Surrogate-model predictions for real and hypothetical materials (not first-principles results).

When LiO(0001) [P6₃/mmc] on top of WSe₂(0001) [P6₃/mmc] is calculated with ML-r²SCAN+rVV10 with HSE06 band edges, the valence band offset of LiO with respect to WSe₂ is 0.13 eV. We ran ML-r²SCAN+rVV10 with HSE06 band edges on Cmcm Sr3Sn2O7(100) on Pn-3m Cu2O(110) and found that its valence band offset of Sr₃Sn₂O₇ with respect to Cu₂O is -2.08 eV. When SrTe(100) [Fm3̄m] on top of AlAs(110) [F4̄3m] is calculated with ML-r²SCAN+rVV10 with HSE06 band edges, the valence band offset of SrTe with respect to AlAs is 0.18 eV. We ran ML-r²SCAN+rVV10 with HSE06 band edges on PbClF(001) [P4/nmm] on top of SrSe(100) [Fm3̄m] and found that its valence band offset of PbClF with respect to SrSe is -2.34 eV. We ran ML-r²SCAN+rVV10 with HSE06 band edges on GeAsSe(001) [Pnna] on top of KHoS₂(0001) [R3̄m] (remark: 4f levels left out) and found that its valence band offset of GeAsSe with respect to KHoS₂ is -1.58 eV. When HfSiO₄(110) [I4₁/amd] on top of Si(100) [Fd3̄m] is calculated with ML-r²SCAN+rVV10 with HSE06 band edges, the valence band offset of HfSiO₄ with respect to Si is -4.87 eV. When R-3m Al4C3(0001) on P63/mmc BN(0001) is calculated with ML-r²SCAN+rVV10 with HSE06 band edges, the valence band offset of Al₄C₃ with respect to BN is 2.37 eV. We ran ML-r²SCAN+rVV10 with HSE06 band edges on NaF(100) [Fm3̄m] on top of SrSnO₃(010) [Pnma] and found that its valence band offset of NaF with respect to SrSnO₃ is -2.74 eV.